Rough figures, taken from calculations and perturbed at random

Within approximate HSE06, hafnium replacing a zirconium atom next to a hydrogen atom at an interstitial site in monoclinic ZrO2 is found to have a binding energy (positive if they attract) (Hf_Zr(0) + H_i(-1) → Hf_Zr–H_i(-1)) of -0.14 eV.

The N_O-Cu_i complex in quartz (SiO2) (space group P3221) was studied in approximate HSE06, where its binding energy of the +1 complex equals 1.23 eV.

Within approximate HSE06, boron on the carbon site paired with scandium at a silicon site in 4H-SiC (remark: B_C–Sc_Si can rearrange into a lower defect) is found to have a binding energy for B_C(-1) + Sc_Si(-1) → B_C–Sc_Si(-2) of -1.25 eV.

Within approximate HSE06, a complex of a La atom occupying a Hf site and a N_O substitution in baddeleyite-type HfO2 (remark: La_Hf–N_O(+4) may not be converged; the host may rearrange around La_Hf–N_O(+3); the host may rearrange around La_Hf–N_O(+4)) is found to have a thermodynamic charge transition level (+4/+3) from the valence band of 0.96 eV.

Within approximate HSE06, the Al_B-Mg_B pair in bulk hexagonal BN (remark: Al_B–Mg_B(0) has rearranged away from the named sites) is found to have a binding energy (positive if they attract) (between neutral defects) of 0.32 eV.

Within approximate HSE06, the 1NN complex of an interstitial Li atom with the N_O substitutional defect in wurtzite ZnO is found to have a ε(+1/0) − E_V of 0.46 eV.

Within approximate HSE06, O at an interstitial site directly beside one Zr atom in place of a host Y atom in bixbyite Y2O3 is found to have a E(-1/-2) − E_VBM of 5.54 eV.

Interstitial Cl, q = +1 in GeO2 (rutile) was studied in approximate r2SCAN, where its long-range migration barrier (along [0 0 1]) equals 0.98 eV.

The N vacancy beside In in place of one Ga atom in wurtzite GaN (space group P63mc) was studied in approximate HSE06, where its pair binding energy at total charge +3 equals 0.08 eV.

Within approximate HSE06, the nearest-neighbour configuration of B at a site normally held by C and a single H interstitial in C (space group Fd-3m) is found to have an energy of the 0/-1 transition above the valence band top of 4.1 eV.

Within approximate HSE06, Y substituting for Ca paired with Y at a Ca site in CaF2 (space group Fm-3m) is found to have a binding energy (positive if they attract) (Y_Ca(+1) + Y_Ca(+1) → Y_Ca–Y_Ca(+2)) of -0.47 eV.

The 1NN complex of substitutional Be on the In site with an extra H atom between lattice sites in zinc-blende InP was studied in approximate HSE06, where its binding energy for E_F pinned at mid-gap equals 0.8 eV.